Predictions of a model fitted to DFT:

1. Ba10(AsO4)6S (P-3): ML-r2SCAN shifted to the HSE06 gap refractive index at 589 nm (E ⊥ c) 1.80
2. Ba3CoTa2S9 (P-3m1): ML-r2SCAN+U shifted to the HSE06 gap refractive index at 589 nm (E ⊥ c) 3.49
3. Sr3La2Te2S4 (R-3m): ML-r2SCAN shifted to the HSE06 gap + SOC refractive index at 589 nm (E ⊥ c) 2.59
4. NaPbRhF6 (P-31c): ML-r2SCAN shifted to the HSE06 gap refractive index at 589 nm (E ⊥ c) 1.70
5. AlBi2VO6 (R3): ML-r2SCAN+U shifted to the HSE06 gap refractive index at 589 nm (E ⊥ c) 2.40
6. BaBi2O4 (R-3m): ML-r2SCAN+rVV10 shifted to the HSE06 gap refractive index at 589 nm (E ⊥ c) 2.27
7. Rb2NaSc3F12 (R-3m): ML-r2SCAN shifted to the HSE06 gap refractive index at 589 nm (E ⊥ c) 1.43
8. Li2CdSnF6 (R3): ML-r2SCAN+rVV10 shifted to the HSE06 gap refractive index at 589 nm (E ⊥ c) 1.72
9. K2LiNp3O12 (R-3m): ML-r2SCAN shifted to the HSE06 gap + SOC refractive index at 589 nm (E ⊥ c) 2.25
10. RbZnF3 (P63/mmc): ML-r2SCAN shifted to the HSE06 gap refractive index at 589 nm (E ⊥ c) 1.51
11. ScCrTaO6 (P4_2nm): ML-r2SCAN+U shifted to the HSE06 gap refractive index at 589 nm (E ⊥ c) 2.84
12. Ca5(AsO4)3Cl (P6_3/m): ML-r2SCAN shifted to the HSE06 gap refractive index at 589 nm (E ⊥ c) 1.76
13. TlBiMg2S4 (P-6): ML-r2SCAN shifted to the HSE06 gap refractive index at 589 nm (E ⊥ c) 2.99
14. MnAlVO6 (P-31c): ML-r2SCAN+U shifted to the HSE06 gap refractive index at 589 nm (E ⊥ c) 3.18
15. sodium hexafluorohafnate (P-3m1): ML-r2SCAN shifted to the HSE06 gap refractive index at 589 nm (E ⊥ c) 1.46
16. Mn4Ta2O9 (P-3c1): ML-r2SCAN+U shifted to the HSE06 gap refractive index at 589 nm (E ⊥ c) 2.14